Machine-learning estimates, not calculations

Compound & Functional & Remark & Work of separation [J/m²] \\
\hline
R-3m KBiS2(10-14) on Pm-3m RbAu(110) & ML-r2SCAN+rVV10 & - & 0.5 \\
SnO2(110) covered by Ta(110) & ML-r2SCAN+rVV10 & this method failed a lab check: a work of adhesion's change between two substrates & 3.3 \\